These notes report only estimates from a machine-learned model of what the named methods would give, not calculations or measurements. Some random noise has been added.

The estimated HSE06 value of the complex binding energy (neutral defects, isolated defects minus complex) for the Pt-Bi pair (Pt_{i}–Bi_{C}) in 4H-SiC is about 1.6 eV.
For the association energy (> 0 is attractive) for neutral defects for the Al-F pair (Al_i–F_i) in 4H-SiC (No. 186), the estimated HSE06 value is 2.58 eV.
For the Cd–F complex (Cd_C–F_C) in C (Fd-3m), we find the estimated HSE06 complex binding energy (neutral defects, positive if bound) to be about 6.8 eV.
With exchange and correlation described by estimated HSE06, the binding energy (positive means attraction) for neutral defects for Fe_Ga–V_As in CuAu-I ordered InGaAs2 (an ordered alloy) is -0.14 eV.
Estimated HSE06 puts the binding energy (cost of moving the two defects far apart, all species neutral) for the Pt_W substitutional defect as a nearest neighbour of a single Li adatom in ML WSe2 at 1.47 eV.
Using estimated HSE06, we find that the pairing energy (neutral defects, positive = bound) for W on B's site next to interstitial vanadium in h-BN (P63/mmc) is 1.39 eV.
The binding energy (positive if they attract) (between neutral defects) for Cr at an interstitial site next to Ga-site Ca (Cr_i–Ca_Ga) in gallium nitride, according to estimated HSE06, is 3.6 eV.
According to estimated HSE06, the binding energy (drop in energy from two distant neutral defects to one neutral pair) for the first-neighbour pair formed by Se occupying one S site and an adsorbed Sc atom in ML WS2 equals 0.5 eV.
Evaluating the binding energy (energy released when two neutral defects form a neutral pair) for substitutional Ga on the Mo site and C occupying one Mo site on neighbouring sites in ML MoSe2 with estimated HSE06 gives 1.3 eV.
As for a pair made of an interstitial Ru atom and an interstitial vanadium atom in monoclinic HfO2, the pair binding energy (> 0 is attractive) for neutral pair from neutral constituents with estimated HSE06 comes out at 0.28 eV.
